Machine-learning estimates, not calculations

Task: estimate the surrogate DFT-HSE06 result for Ca on Ge's site next to Si on O's site in α-quartz GeO2 [P3121] (remark: shallow levels aren't counted).
Answer: transition level above valence band (-1/-2) 4.79 eV

Q: What does estimated DFT-r2SCAN give for Cr diffusing interstitially in tetragonal tin monoxide [P4/nmm] (q=0)?
A: The migration barrier is 0.8 eV.

Q: What does ML-estimated DFT-HSE06 give for O on Ge's site next to a vacancy of Ge in zinc-blende SiGe [F-43m] (an ordered alloy) (remark: shallow levels aren't counted)?
A: The transition level above valence band (+1/0) is 0.2 eV.

Q: What does ML-predicted DFT-HSE06 give for the Zr-Ta pair (ZrW–TaW) in 2H-tungsten disulfide?
A: The binding energy (positive if they attract) (Ta_W(-1) + Zr_W(-1) → Ta_W–Zr_W(-2)) is -0.53 eV.

Task: estimate the ML-predicted DFT-HSE06 result for the Sb-Be pair (SbC–BeSi) in 4H-silicon carbide [P6₃mc] (remark: shallow levels aren't counted).
Answer: transition level above valence band (0/-1) 1.35 eV

Q: What does estimated DFT-HSE06 give for the Be-C pair (Beᵢ–C_Al) in α-alumina [R3̄c]?
A: The binding energy (positive if they attract) (Fermi level at the conduction band's bottom) is 4.11 eV.

Q: What does ML-DFT-HSE06 give for Na diffusing interstitially in rhombohedral lithium tantalate [R3c] (q=+1)?
A: The migration barrier is 1.43 eV.

Task: estimate the ML-predicted DFT-r2SCAN result for vacancy-mediated K diffusion on the Si sublattice in fluorite-type nickel disilicide [Fm3̄m].
Answer: migration barrier 2.11 eV

Task: estimate the ML-DFT-HSE06 result for Co diffusing interstitially in rocksalt magnesium oxide [Fm3̄m] (q=+2).
Answer: migration barrier 0.68 eV

Q: What does ML-DFT-HSE06 give for the Sr-Ca pair (SrAl–CaAl) in wurtzite aluminum nitride [P6₃mc]?
A: The binding energy (positive if they attract) (Fermi level at the conduction band's bottom) is -0.49 eV.

Task: estimate the ML-estimated DFT-HSE06 result for the Ni-Lu pair (Niᵢ–Lu_Hf) in monoclinic hafnium oxide [P2₁/c] (remark: shallow levels aren't counted).
Answer: transition level above valence band (0/-1) 3.55 eV

Q: What does estimated DFT-r2SCAN give for Be migration by the vacancy mechanism in BN [F-43m] (zinc-blende, on B's site, paired with a vacancy of B, charge -4)?
A: The migration barrier is 2.95 eV.

Task: estimate the ML-predicted DFT-HSE06 result for B on Si's site next to Te on N's site in β-Si3N4 [P63/m] (remark: shallow levels aren't counted).
Answer: transition level above valence band (+2/+1) 0.51 eV

Task: estimate the ML-predicted DFT-HSE06 result for the Y-Ge pair (YGa–GeGa) in hexagonal gallium nitride.
Answer: binding energy (positive if they attract) (Ge_Ga(+1) + Y_Ga(0) → Ge_Ga–Y_Ga(+1)) 0.06 eV

Task: estimate the estimated DFT-HSE06 result for the Sb-Cd pair (SbW–CdW) in 2H-tungsten diselenide (remark: shallow levels aren't counted).
Answer: transition level above valence band (0/-1) 0.15 eV

Q: What does ML-estimated DFT-HSE06 give for the Re-Fe pair (ReZn–FeZn) in zincblende zinc sulfide (remark: shallow levels aren't counted)?
A: The transition level above valence band (+2/+1) is 0.65 eV.